# Neural-network predictions for possibly hypothetical materials

* WCo2Zn (Pmmm): ML-r2SCAN spin polarisation of current 14 %